1. tetragonal Sr5Cu3 (I4/mcm, no. 140): ML-r2SCAN meta-GGA energy of formation 0.01 eV per atom
2. monoclinic Zr2FeNi6 (C2/m, no. 12): ML-r2SCAN meta-GGA bulk modulus 182 GPa
3. trigonal KHf3ZrN5 (P3m1, no. 156): ML-DFT (PBEsol) predicted band gap 0.00 eV
4. CuCa4O5 (C2/m), (30-1) surface: ML-r²SCAN+U ionization potential 4.07 eV
5. InSn4 (P6/mmm): ML-r²SCAN, from the Fermi surface mean plasma frequency 9.12 eV
6. melt-quenched amorphous Ga0.77Ta0.23Ox: an ML model of a learned potential density 5.11 g/cm³
7. film of Sc(0001) on CaZrO3(001) (orthorhombic perovskite structure): ML-r²SCAN+rVV10 (remark: this method failed a lab check) work of separation 2.19 J/m²
8. Au(110)/PtSe2 monolayer junction: ML-r²SCAN+rVV10 unrelaxed work of separation 0.95 J/m²
9. cubic GaSb(100)/cubic Ge(110) stack: ML-r²SCAN+rVV10 with HSE06 band edges valence offset (film less substrate) -0.17 eV
10. monoclinic YCuSe2 (C2/m, no. 12): ML-G0W0 with spin-orbit coupling predicted band gap 1.95 eV
11. LaNbO4 (P3121): ML-HSE06 hybrid DFT predicted band gap 5.83 eV
12. tetragonal (H5O2)2(SeO4) (P-421c, no. 114): ML-r²SCAN+rVV10 hole mass 23.2 m_e
13. monoclinic Cs3AgMo2Br9 (Pm, no. 6): ML-r²SCAN+U+rVV10 predicted band gap 1.43 eV
14. Nb12Ge3Sb (Cmmm), (131) surface: an ML model of the study of adsorption in HSE06+D4 (starting from r²SCAN's structures) adsorption energy of H by HSE06+D4 -1.35 eV
15. t-ZrO2(100)/cubic MnSe(100) stack: ML-r²SCAN+rVV10 with HSE06 band edges valence offset (film less substrate) -3.78 eV
16. L-Mg2NF, S incorporated on the F sublattice, defect formation energy minimized over growth conditions: ML-r²SCAN with HSE06 band edges (remark: further charges may be stable) formation energy with Fermi level in mid gap 2.59 eV
17. Sb(0001)/WSSe monolayer (Se side down) junction: ML-r²SCAN+rVV10 with HSE06 band edges (remark: this method failed a lab check) electron barrier 0.78 eV
18. monoclinic Tl2SmP2S7 (C2, no. 5): ML-HSE06 hybrid DFT (remark: 4f levels left out) predicted band gap 2.98 eV
19. crystalline Tl/a-HfO2 interface, with 2 O/nm² at the interface: ML-r2SCAN meta-GGA (remark: a learned potential made the glass) unrelaxed work of separation 1.59 J/m²
20. hexagonal Mo15Te19 (P63/m, no. 176), neutral vacant Te site, under tellurium-rich conditions: ML-r2SCAN meta-GGA defect formation energy 2.13 eV
21. Sn in Al at 550 K: ML-r2SCAN meta-GGA free energy of segregation to grain boundaries -0.67 eV
22. melt-quenched amorphous Si0.53Pb0.23Nb0.17Sn0.07Ox: ML-r²SCAN+rVV10 (remark: a learned potential made the glass) density 4.33 g/cm³
23. a-SiO2/a-HfO2 (oxide layer: 75% Gd + 25% C): ML-r2SCAN meta-GGA (remark: a learned potential made the glass; this method failed a lab check; the HfO2 is largely crystalline) threshold shift -0.446 V
24. Fm-3m Co2FeAl(100) on I-42d CuInTe2(110): ML-r²SCAN+rVV10 with HSE06 band edges (remark: this method failed a lab check) electron barrier 0.27 eV